Machine-learning estimates, not calculations

* HfZrO4 (Pc), B on Hf's site next to Y on Hf's site, an ordered alloy: ML-HSE06 hybrid DFT (remark: shallow levels aren't counted) charge-state transition level (4−/2−) referenced to the VBM 5.43 eV
* wurtzite GaN (P63mc), yttrium–vacancy defect pair (Y(Ga)–V(N)): surrogate HSE06 hybrid DFT (remark: shallow levels aren't counted) charge-state transition level (0/+) referenced to the VBM 2.7 eV